BaAu2HgS4 (I222, orthorhombic) | ML-r²SCAN+rVV10 | energy distance from the lowest conduction band to the next 0.86 eV
K4Pb3O8 (R-3m, rhombohedral) | ML-r²SCAN | energy distance from the lowest conduction band to the next 2.06 eV
Na3OF (Pm-3m, cubic) | ML-r²SCAN | energy distance from the lowest conduction band to the next 3.57 eV
Y3Sc3SO12 (Pnc2, orthorhombic) | ML-r²SCAN | energy distance from the lowest conduction band to the next 0.07 eV
Na2BeS2 (Ibam) | ML-r²SCAN | energy distance from the lowest conduction band to the next 0.59 eV
SrIn2F8 (C2/m, monoclinic) | ML-r²SCAN | energy distance from the lowest conduction band to the next 3.22 eV
Ga4H3Se4Cl (Fdd2, orthorhombic) | ML-r²SCAN+rVV10 | energy distance from the lowest conduction band to the next 0.28 eV
orthorhombic zinc metasilicate pyroxene | ML-r²SCAN | energy distance from the lowest conduction band to the next 1.08 eV